{"compound": "PtMg2SrGe", "space_group": "I4mm, No. 107", "method": "ML-r2SCAN", "predicted energy gap including spin-orbit interaction [eV]": 0.0}
{"compound": "Re4CuHf2Si7", "space_group": "C2/m, No. 12", "method": "ML-r2SCAN", "predicted energy gap including spin-orbit interaction [eV]": 0.0}